Output of a DFT surrogate for possibly hypothetical materials (not first-principles results).

Q: What does ML-r²SCAN with HSE06 band edges give for S on O's site in Ba4Ga2O7 (P21/c) (in the growth that favours it most) (remark: further charges may be stable)?
A: The formation energy with Fermi level at valence band top (charge -1) is 6.0 eV.

Task: estimate the ML-r²SCAN with HSE06 band edges result for the point defect Cl_O in YPO4 (I41/amd, No. 141) (under the most favorable growth conditions for the defect) (remark: further charges may be stable).
Answer: formation energy with Fermi level at valence band top (charge -1) 8.2 eV

Task: estimate the ML-r²SCAN+rVV10 with HSE06 band edges result for the point defect C_Te in Ga2Te5 (Cmc21, No. 36) (under the most favorable growth conditions for the defect) (remark: further charges may be stable).
Answer: formation energy with Fermi level at valence band top (charge -1) 4.0 eV

Q: What does ML-r²SCAN+rVV10 with HSE06 band edges give for the point defect O_i in GeO2 (P21/c, No. 14) (under the most favorable growth conditions for the defect) (remark: further charges may be stable)?
A: The formation energy with Fermi level at valence band top (charge -1) is 8.0 eV.

Task: estimate the ML-r²SCAN+rVV10 with HSE06 band edges result for the point defect N_Te in AgInTe2 (I-42d, No. 122) (under the most favorable growth conditions for the defect) (remark: further charges may be stable).
Answer: formation energy with Fermi level at valence band top (charge -1) 3.6 eV

Q: What does ML-r²SCAN with HSE06 band edges give for Dy on Ba's site in BaZn2(PO4)2 (P21/c) (in the growth that favours it most) (remark: further charges may be stable)?
A: The formation energy with Fermi level at valence band top (charge -1) is 7.8 eV.

Q: What does ML-r²SCAN with HSE06 band edges give for the point defect V_O in Ra2Ca3Te3O2 (Cc, No. 9) (under the most favorable growth conditions for the defect) (remark: further charges may be stable)?
A: The formation energy with Fermi level at valence band top (charge -1) is 3.9 eV.

Q: What does ML-r²SCAN+rVV10 with HSE06 band edges give for Al on Ge's site in SnGeS3 (P21/c) (in the growth that favours it most) (remark: further charges may be stable)?
A: The formation energy with Fermi level at valence band top (charge -1) is 1.1 eV.

Task: estimate the ML-r²SCAN+rVV10 with HSE06 band edges result for the point defect C_As in Sr4SbAsO (I4mm, No. 107) (under the most favorable growth conditions for the defect) (remark: further charges may be stable).
Answer: formation energy with Fermi level at valence band top (charge -1) 3.7 eV

Task: estimate the ML-r²SCAN with HSE06 band edges result for the point defect H_i in orthorhombic perovskite PrInO3 (under the most favorable growth conditions for the defect) (remark: further charges may be stable).
Answer: formation energy with Fermi level at valence band top (charge -1) 6.2 eV

Q: What does ML-r²SCAN+rVV10 with HSE06 band edges give for the point defect V_Se in ordered ZnTe0.25Se0.75 (P-43m, No. 215) (under the most favorable growth conditions for the defect) (remark: further charges may be stable)?
A: The formation energy with Fermi level at valence band top (charge -1) is 4.0 eV.

Q: What does ML-r²SCAN with HSE06 band edges give for the point defect La_i in La3AlN4 (P-43m, No. 215) (under the most favorable growth conditions for the defect) (remark: further charges may be stable)?
A: The formation energy with Fermi level at valence band top (charge -1) is 7.7 eV.

Task: estimate the ML-r²SCAN with HSE06 band edges result for the point defect Pd_Cu in CuBSe2 (I-42d, No. 122) (under the most favorable growth conditions for the defect) (remark: further charges may be stable).
Answer: formation energy with Fermi level at valence band top (charge -1) 2.9 eV

Task: estimate the ML-r²SCAN with HSE06 band edges result for the point defect H_i in Ca2Ta2O7 (C2/m, No. 12) (under the most favorable growth conditions for the defect) (remark: further charges may be stable).
Answer: formation energy with Fermi level at valence band top (charge -1) 6.0 eV

Q: What does ML-r²SCAN with HSE06 band edges give for the point defect N_O in LiAlO2 (I-42d, No. 122) (under the most favorable growth conditions for the defect) (remark: further charges may be stable)?
A: The formation energy with Fermi level at valence band top (charge -1) is 5.7 eV.